## amorphous Ge88Y12 oxynitride with 35% N
ML-r²SCAN results
remark: a learned potential made the glass
ΔEf: -1.7 eV/atom

## orthorhombic Nb2B3(010)/cubic beryllium telluride (110) contact
ML-r2SCAN+rVV10 with HSE06 band edges results
remark: this method failed a lab check
Schottky barrier height for electrons: 1.5 eV

## As3In4KS2Te9 (No. 162)
ML-G0W0 with spin-orbit coupling results
predicted band gap: 1.2 eV

## cubic indium antimonide (110)/cubic lead sulfide (110) stack
ML-r2SCAN+rVV10 results
remark: this method failed a lab check
ideal work of separation: 0.7 J m-2